Please note that all values here are machine-learned estimates of the indicated method's results, not actual calculations or measurements. Some random noise has been added.

Note that the ML-HSE06 trap binding energy (last interstitial only, all species neutral, positive if trapped) for a vacant site bordered by three Zn in substitutional positions in Ge after capturing an interstitial Ni atom is 1.3 eV.
Within ML-HSE06, the pair binding strength (energy by which the neutral pair lies below its separate neutral constituents) for a pair of adjacent defects in silicon comprising an extra Li atom between lattice sites and a substitutional Ti atom comes to about 1.16 eV.
For a system consisting of an extra Au atom between lattice sites attached to a vacancy with one C on neighbouring lattice sites in silicon, the ML-HSE06 trap binding energy (last interstitial only, all species neutral, positive if trapped) is about 5.87 eV.
With exchange and correlation described by ML-HSE06, the total complex binding energy (summed formation energies of the neutral constituents minus that of the neutral cluster) for a cluster of one Zn and three Bi substituted next to a vacancy in germanium is 6.1 eV.
As for one Ag atom in place of a host Si atom paired with Cl occupying one Si site at nearest-neighbour distance in Si (Fd-3m), the binding energy (neutral pair relative to its separate neutral parts, positive if bound) with ML-HSE06 comes out at 2.43 eV.
We consider the nearest-neighbour configuration of the Ti_i defect and the Cu_i defect in germanium, for which the ML-HSE06 neutral-state binding energy is about 1.18 eV.
ML-HSE06 binding energy (neutral pair relative to its separate neutral parts, positive if bound) for an extra Cl atom between lattice sites and Re occupying one Ge site on neighbouring sites in germanium: 1.1 eV.
The predicted binding energy of the added interstitial for silicon containing F at an interstitial site attached to the N2V complex (remark: all defects neutral), using ML-HSE06, is about 2.93 eV.
For the Sn4V complex in Ge (Fd-3m) with an extra Fe atom between lattice sites attached (remark: all defects neutral), the ML-HSE06 interstitial-to-cluster binding energy is about 1.66 eV.
The ML-HSE06 prediction for the pair binding energy of Ru on the Ge sublattice and the Mg_Ge substitutional defect in adjacent positions in the Ge (Fd-3m) lattice (remark: all defects neutral) is 0.8 eV.
Turning to the nearest-neighbour pair of the Hf_Ge substitutional defect and interstitial Ta in SiGe, ordered as zinc blende (the real alloy is random), the ML-HSE06 complex binding energy (sum of the two neutral formation energies minus that of the neutral pair) amounts to about 1.8 eV.
The ML-HSE06 data give the neutral binding energy (referenced to the two isolated neutral defects, positive if pairing is favoured) for SiGe, ordered as zinc blende (the real alloy is random) containing the Se_Ge substitutional defect and F occupying one Si site as nearest neighbours as 2.4 eV.
For the pair binding energy (energy of the isolated neutral defects minus that of the neutral pair) for Sc at an interstitial site next to Cl at a site normally held by Si in silicon, the ML-HSE06 value is about 2.43 eV.
The short answer is that the ML-HSE06 pairing energy (isolated neutral defects minus neutral pair, positive if bound) for SiGe (F-43m) containing Bi substituting for Si and interstitial N as nearest neighbours is 0.8 eV.
